Machine-learning estimates, not calculations

compound & method & remark & work of separation per unit area [J m⁻²] \\
\hline
PtSn(10-11)/InGaO3(0001) interface & surrogate r²SCAN+rVV10 & this method failed a lab check: work of separation & 1.2 \\
I-42d CuGaSe2(101) on P21/c LaVO4(010) & surrogate r²SCAN+rVV10 & - & 0.43 \\